Machine-learning estimates, not calculations

Pm-3m CoGa(111) on F-43m InP(111)A was studied in surrogate r2SCAN+rVV10 (remark: this method failed a lab check: work of separation), where its work of separation equals 2.94 J/m2.
P6/mmm ScB2(10-11) on P63/mcm Ti5Si3(10-10) was studied in surrogate r2SCAN+rVV10, where its work of separation equals 3.66 J/m2.
Within surrogate r2SCAN+rVV10, Fm-3m TaC(100) on Pnma Ru4Si3(001) is found to have a work of separation of 3.06 J/m2.
Fd-3m LaRh2(110) on P63/mcm Y5Ge3(10-10) was studied in surrogate r2SCAN+rVV10, where its work of separation equals 3.12 J/m2.
Within surrogate r2SCAN+rVV10, I4/mcm Ta2B(001) on P42/mnm MoO2(100) is found to have a work of separation of 3.69 J/m2.
Within surrogate r2SCAN+rVV10, P-4m2 InGaSb2(112) [zincblende (110)] on I41/amd ZrSiO4(110) is found to have a work of separation of 0.42 J/m2.
Within surrogate r2SCAN+rVV10, P6/mmm TiB2(10-12) on F-43m ScPtSb(100) (remark: this method failed a lab check: work of separation) is found to have a work of separation of 3.02 J/m2.
Within surrogate r2SCAN+rVV10, Cmcm ScGe(111) on P6/mmm ScB2(0001) is found to have a work of separation of 3.6 J/m2.
Within surrogate r2SCAN+rVV10, Fd-3m ZnGa2O4(110) on Pm-3m SrZrO3(110) is found to have a work of separation of 2.85 J/m2.
Within surrogate r2SCAN+rVV10, I4/mmm Na2HgO2(001) on I4/mmm Na4OI2(001) is found to have a work of separation of 0.29 J/m2.
C2/m NbSb2(10-1) on Pm-3m VRh3(100) was studied in surrogate r2SCAN+rVV10, where its work of separation equals 2.98 J/m2.
P63/mmc Ti(0001) on R-3 CaPdF6(11-20) was studied in surrogate r2SCAN+rVV10 (remark: this method failed a lab check: work of separation), where its work of separation equals 7.98 J/m2.
I4/m Ti5Te4(100) on Fm-3m YB12(110) was studied in surrogate r2SCAN+rVV10, where its work of separation equals 1.27 J/m2.
R-3m Y2C(0001) on Fd-3m HfW2(111) was studied in surrogate r2SCAN+rVV10, where its work of separation equals 3.25 J/m2.
P6/mmm SrPd5(0001) on I4/mmm Li2CN2(101) was studied in surrogate r2SCAN+rVV10 (remark: this method failed a lab check: work of separation), where its work of separation equals 0.88 J/m2.
Within surrogate r2SCAN+rVV10, R-3m Bi(01-15) on P6/mmm SrPd5(11-21) is found to have a work of separation of 1.9 J/m2.
Pnma TlF3(101) on I41/a SrWO4(112) was studied in surrogate r2SCAN+rVV10, where its work of separation equals 1.39 J/m2.
Pbcm CaNb2O4(100) on F-43m LiAlSi(100) was studied in surrogate r2SCAN+rVV10, where its work of separation equals 1.47 J/m2.
Fm-3m Au(100) on R-3m LaCuO2(01-12) was studied in surrogate r2SCAN+rVV10 (remark: this method failed a lab check: work of separation), where its work of separation equals 1.11 J/m2.
Within surrogate r2SCAN+rVV10, I4/m Nb5Se4(110) on Cccm SrGa2Te4(010) (remark: this method failed a lab check: work of separation) is found to have a work of separation of 0.36 J/m2.
Within surrogate r2SCAN+rVV10, P6/mmm YSi2(11-20) on Pnma Ca2GeO4(101) (remark: this method failed a lab check: work of separation) is found to have a work of separation of 1.16 J/m2.
Within surrogate r2SCAN+rVV10, Fddd Ag2SO4(011) on F-43m CdS(110) is found to have a work of separation of 0.94 J/m2.
Within surrogate r2SCAN+rVV10, Pm-3m Ti3InN(100) on Fd-3m Ge(100) (remark: this method failed a lab check: work of separation) is found to have a work of separation of 3.57 J/m2.
C2/m CuAl(10-1) on P4/mmm PdHg(101) was studied in surrogate r2SCAN+rVV10, where its work of separation equals 2.48 J/m2.
Fd-3m CoAl2O4(100) on Pnma CaSnO3(010) was studied in surrogate r2SCAN+rVV10, where its work of separation equals 2.68 J/m2.
Within surrogate r2SCAN+rVV10, P63/mmc Be(10-11) on F-43m InSb(111)A (remark: this method failed a lab check: work of separation) is found to have a work of separation of 1.23 J/m2.
Within surrogate r2SCAN+rVV10, a Ta(110) coating on β-NaFeO2-type MgSiN2(100) (remark: this method failed its lab check) is found to have a work of separation of 2.73 J/m2.
P-3m1 Sb2Te(0001) on Pm-3m Po(100) was studied in surrogate r2SCAN+rVV10, where its work of separation equals 0.44 J/m2.
Within surrogate r2SCAN+rVV10, Im-3m Fe(110) on P42/mmc PtS(110) (remark: this method failed a lab check: work of separation) is found to have a work of separation of 2.98 J/m2.
Cmmm Ta5B6(010) on I4/mmm TaNi2(112) was studied in surrogate r2SCAN+rVV10, where its work of separation equals 5.86 J/m2.
Within surrogate r2SCAN+rVV10, P42/mmc PtS(101) on F-43m CuI(110) is found to have a work of separation of 0.59 J/m2.
Pm-3m RuAl(100) on Pm-3m Ti3AlN(100) was studied in surrogate r2SCAN+rVV10, where its work of separation equals 7.13 J/m2.